Estimated by a model fitted to DFT

Calculations on Fm3̄m La(111) on top of Fd3̄m LaPt₂(111) with surrogate r2SCAN+rVV10 yield a work of separation per unit area of 2.57 J/m^2.
Calculations on P4/mmm FeNi(101) on Immm Rb2PtS2(011) with surrogate r2SCAN+rVV10 (remark: this method failed a lab check: work of separation) yield a work of separation per unit area of 0.92 J/m^2.
Calculations on Re(0001) on RuB2(110) (ruthenium diboride structure) with surrogate r2SCAN+rVV10 (remark: this method has passed no lab check, and failed one on pairs that react) yield an interface separation energy of 5.04 J/m^2.
With surrogate r2SCAN+rVV10, we obtain for Au(001) on a LaInO₃(001) (orthorhombic perovskite structure) substrate (remark: this method failed a lab check: a work of adhesion's change between two substrates) an interface separation energy of 1.2 J/m^2.
With surrogate r2SCAN+rVV10, we obtain for P6/mmm ThNi₂(0001) on top of R3̄m Sr₃P₂O₈(0001) (remark: this method failed a lab check: work of separation) a work of separation per unit area of 0.67 J/m^2.
Calculations on C2/m Hf₂Te(001) on top of P6₃/mmc InSe(0001) with surrogate r2SCAN+rVV10 (remark: this method failed a lab check: work of separation) yield a work of separation per unit area of 0.55 J/m^2.
With surrogate r2SCAN+rVV10, we obtain for Im3̄m Nb(100) on top of Fm3̄m BaS(100) (remark: this method failed a lab check: work of separation) a work of separation per unit area of 1.13 J/m^2.
Calculations on Fm3̄m ZrB₁₂(111) on top of R3̄ MgTiO₃(0001) with surrogate r2SCAN+rVV10 (remark: this method failed a lab check: work of separation) yield a work of separation per unit area of 1.12 J/m^2.
Calculations on Fd-3m LiZn(111) on Pmmn Cu3Al(001) with surrogate r2SCAN+rVV10 yield a work of separation per unit area of 1.91 J/m^2.
Calculations on P6₃/mmc Os(0001) on top of P4₁32 Ta₃Al₂C(110) with surrogate r2SCAN+rVV10 yield a work of separation per unit area of 4.86 J/m^2.
With surrogate r2SCAN+rVV10, we obtain for Fm3̄m Rh(100) on top of P3̄1m SrSb₂O₆(101̄2) (remark: this method failed a lab check: work of separation) a work of separation per unit area of 1.79 J/m^2.
Calculations on P6/mmm SrPd₅(101̄0) on top of P6/mmm ScB₂(0001) with surrogate r2SCAN+rVV10 yield a work of separation per unit area of 4.56 J/m^2.
With surrogate r2SCAN+rVV10, we obtain for TiAl(101) on an In₂O₃(011̄2) (corundum structure) substrate (remark: this method failed a lab check: a work of adhesion's change between two substrates) an interface separation energy of 3.21 J/m^2.
With surrogate r2SCAN+rVV10, we obtain for Be(0001) on BaO-ended BaZrO3(001) (cubic perovskite structure) (remark: this method failed a lab check: a work of adhesion's change between two substrates) an interface separation energy of 0.88 J/m^2.
Calculations on P6₃/mmc Nb₂GaC(0001) on top of Fm3̄m Rh(100) with surrogate r2SCAN+rVV10 yield a work of separation per unit area of 6.28 J/m^2.
With surrogate r2SCAN+rVV10, we obtain for R3̄m Pt₂Te₃(0001) on top of Fm3̄m Pt(110) a work of separation per unit area of 2.09 J/m^2.
With surrogate r2SCAN+rVV10, we obtain for Cmcm ZrSi₂(001) on top of I4/mmm Y₂BiO₂(101) a work of separation per unit area of 1.33 J/m^2.
Calculations on I4/mmm Y2BiO2(001) on I41/amd YSi2(101) with surrogate r2SCAN+rVV10 yield a work of separation per unit area of 2.17 J/m^2.
Calculations on Pd(111) on a B-terminated TaB₂(0001) (aluminium diboride structure) substrate with surrogate r2SCAN+rVV10 (remark: this method has passed no lab check, and failed one on pairs that react) yield an interface separation energy of 3.92 J/m^2.
Calculations on Im3̄m Mo(110) on top of R3̄c Ni₃C(101̄4) with surrogate r2SCAN+rVV10 yield a work of separation per unit area of 4.93 J/m^2.
With surrogate r2SCAN+rVV10, we obtain for Fm-3m VH2(110) on Ima2 Ca2Ga2O5(010) (remark: this method failed a lab check: work of separation) a work of separation per unit area of 1.77 J/m^2.
Calculations on Pm3̄m HoMg(100) on top of Pm3̄m CsBr(100) with surrogate r2SCAN+rVV10 (remark: this method failed a lab check: work of separation) yield a work of separation per unit area of 0.43 J/m^2.
Calculations on Pa3̄ PdSb₂(100) on top of Pn3̄m SiC₂N₄(100) with surrogate r2SCAN+rVV10 (remark: this method failed a lab check: work of separation) yield a work of separation per unit area of 1.03 J/m^2.
Calculations on RuAl(110) on Al2SiO5(001) (andalusite structure) with surrogate r2SCAN+rVV10 (remark: this method failed a lab check: a work of adhesion's change between two substrates) yield an interface separation energy of 1.19 J/m^2.